Machine-learning estimates, not calculations

[ML-predicted r2SCAN+rVV10] Pt (110)/Ni3S2 (01-12) interface: interfacial work of separation = 4.12 J/m^2